Q: What does ML-r²SCAN give for Hf2ZrPd4Ge4 (Pm)?
A: The transverse sound speed is 2.56 km/s.